Read every value below as a machine-learned estimate of what the stated method would give, not as a calculation or measurement. Some random noise has been added.

For the defect in α-germanium made by adding Au at an interstitial site to a monovacancy with three As substituted in its first shell, we find the estimated HSE06 hybrid DFT neutral-interstitial binding energy to be 3.5 eV.
What does estimated HSE06 hybrid DFT give for the sequential binding energy (energy with which the preformed neutral cluster holds one further neutral interstitial) of the complex formed when one Ta atom in an interstitial position joins a complex of one vacancy and four S on adjoining lattice sites in silicon-I? 0.98 eV.
Based on estimated HSE06 hybrid DFT, the overall cluster binding energy (all species neutral, positive when more stable than the fully separated parts) for a monovacancy with one Se and two N substituted in its first shell in Ge is estimated at 5.53 eV.
The E_bind (energy released on pairing) for neutral defects for the Re(Ge)–Hf(Si) complex in zinc-blende Si0.5Ge0.5 (alloy in an ordered configuration), according to estimated HSE06 hybrid DFT, is 1.28 eV.
Note that the estimated HSE06 hybrid DFT binding energy (neutral pair from neutral constituents, energy released on pairing) for Cr on Si's site next to vanadium on Si's site in zinc-blende SiGe (F-43m, an ordered alloy) is about 1.1 eV.
Turning to the Li–Ga complex (LiGe–GaSi) in zinc-blende Si0.5Ge0.5 (F-43m, ordered arrangement of the alloy atoms), the estimated HSE06 hybrid DFT Eb for neutral pair from neutral constituents (> 0 is attractive) amounts to about 0.25 eV.
For a nearest-neighbor Au_Ge–Cu_i pair in zinc blende SiGe (alloy with ordered site occupancy), estimated HSE06 hybrid DFT gives the complex binding energy (neutral pair from neutral constituents, positive means attraction) as 1.31 eV.
Modelling the vacancy–antimony complex (V<sub>Ge</sub>–Sb<sub>Ge</sub>) in zinc-blende Si<sub>0.5</sub>Ge<sub>0.5</sub> (alloy in an ordered configuration) with estimated HSE06 hybrid DFT, one finds that the association energy for neutral pair from neutral constituents (energy cost of separating the pair) is about 1.4 eV.
We consider the defect in silicon made by adding an interstitial W atom to a vacancy with two C on neighbouring lattice sites, for which the estimated HSE06 hybrid DFT attachment energy (one extra neutral interstitial joining a neutral cluster, positive if bound) is 4.20 eV.
Going by estimated HSE06 hybrid DFT, the association energy (neutral pair from neutral constituents, energy cost of separating the pair) for silicon-site barium adjacent to germanium-site ruthenium in zinc-blende Si0.5Ge0.5 (an ordered alloy) should be 1.66 eV.
With exchange and correlation described by estimated HSE06 hybrid DFT, the association energy for neutral pair from neutral constituents (positive if bound) for Co on Ge's site next to Ta on Ge's site in zinc-blende SiGe (F-43m, an ordered alloy) is 1.9 eV.
For the defect in Si-I made by adding one N atom in an interstitial position to a cluster of four Se substituted next to a vacancy (remark: all defects neutral), the binding energy of the added interstitial expected from estimated HSE06 hybrid DFT is -0.03 eV.
Method: estimated HSE06 hybrid DFT; property: E_b (neutral defects, positive = bound); structure: a vacancy of Si next to Na on Si's site in zinc-blende SiGe (F-43m, an ordered alloy); value: 2.18 eV.
In estimated HSE06 hybrid DFT, the pair binding energy (positive = bound) for neutral defects associated with Ga on Si's site next to interstitial Zr in zinc-blende SiGe (F-43m, an ordered alloy) is about 1.85 eV.
We consider a single Mn interstitial bound to a vacant site bordered by two As in substitutional positions in diamond-cubic Ge (Fd-3m), for which the estimated HSE06 hybrid DFT interstitial binding energy (relative to the existing neutral cluster and a distant neutral interstitial, positive if bound) is 3.6 eV.
[estimated HSE06 hybrid DFT] The overall cluster binding energy (all species neutral, positive when more stable than the fully separated parts) for a vacant site bordered by two Se and one In in substitutional positions in diamond-cubic Ge (Fd-3m) is 5.7 eV.
